Calculated results with some random noise added

We ran approximate r2SCAN on Si migration by the interstitial mechanism in GeO2 in P3121 (α-quartz, charge +4) (remark: The lowest form's or the saddle's largest moves, in the smaller cell and then in HSE06, add up to over 0.8 Å, so HSE06's value is less sure) and found that its rate-limiting migration barrier (along [0 0 1]) is 1.66 eV.
When migration of interstitial F in Ga2O3 in C2/m (β-phase, charge -1) is calculated with approximate r2SCAN, the activation energy for migration (along [0 1 0]) is 0.43 eV.
We ran approximate r2SCAN on Ga-site Zr with an adjacent Ga vacancy carrying total charge -2 in GaN (wurtzite) and found that its kinetic barrier to long-range diffusion (in all three dimensions) is 2.96 eV.
When Mn_i in the +2 charge state in YOF (rhombohedral, unpaired electrons: 5) is calculated with approximate HSE06 (remark: In r2SCAN the search met a form with two or more host atoms on other elements' sites, 2.6 eV under the path's top), the diffusion barrier (within the (0 0 1) plane) is 3.38 eV.
When the -1 state of vacancy-mediated In_Be (V_Be partner) in BeO (wurtzite) is calculated with approximate HSE06, the migration barrier (within the (0 0 1) plane) is 1.83 eV.